{"compound": "orthorhombic GeBPO5", "space_group": "Pna21", "method": "ML-r²SCAN+rVV10", "conduction-band effective mass [mₑ]": 1.7}
{"compound": "Mg5Ga6O14", "space_group": "P2221", "method": "ML-r2SCAN", "conduction-band effective mass [mₑ]": 0.3}
{"compound": "triclinic BaCaZr2F12", "space_group": "P-1", "method": "ML-r2SCAN", "conduction-band effective mass [mₑ]": 17}
{"compound": "monoclinic Ba18As6P4CN6", "space_group": "P21/c", "method": "ML-r2SCAN", "conduction-band effective mass [mₑ]": 2.3}
{"compound": "orthorhombic C2H5Cl3O", "space_group": "Pca21", "method": "ML-r²SCAN+rVV10", "conduction-band effective mass [mₑ]": 6}
{"compound": "monoclinic C4H7N3O2", "space_group": "P21/c", "method": "ML-r²SCAN+rVV10", "conduction-band effective mass [mₑ]": 5}
{"compound": "monoclinic C4H5As5O4", "space_group": "Pc", "method": "ML-r²SCAN+rVV10", "conduction-band effective mass [mₑ]": 2.0}
{"compound": "BaYAgTe3", "space_group": "P21/m", "method": "ML-r²SCAN+rVV10", "conduction-band effective mass [mₑ]": 0.4}
{"compound": "NdLa2O5", "space_group": "R3m", "method": "ML-r²SCAN+U", "conduction-band effective mass [mₑ]": 5}
{"compound": "Mg7Ge3As2P2", "space_group": "I4", "method": "ML-r²SCAN+rVV10", "conduction-band effective mass [mₑ]": 0.3}
{"compound": "monoclinic calcium magnesium oxide", "space_group": "Cm", "method": "ML-r2SCAN", "conduction-band effective mass [mₑ]": 0.5}
{"compound": "triclinic C10H6BrNO2", "space_group": "P-1", "method": "ML-r2SCAN", "conduction-band effective mass [mₑ]": 6}
{"compound": "rhombohedral KCu2SbCl6", "space_group": "R-3", "method": "ML-r²SCAN+rVV10", "conduction-band effective mass [mₑ]": 0.9}
{"compound": "orthorhombic Zn2BeSe3", "space_group": "Cmc21", "method": "ML-r2SCAN", "conduction-band effective mass [mₑ]": 0.17}
{"compound": "triclinic Ca12Ti5Mn8O25", "space_group": "P1", "method": "ML-r²SCAN+U", "conduction-band effective mass [mₑ]": 1.7}
{"compound": "monoclinic SrZn15S16", "space_group": "P21", "method": "ML-r²SCAN+rVV10", "conduction-band effective mass [mₑ]": 0.22}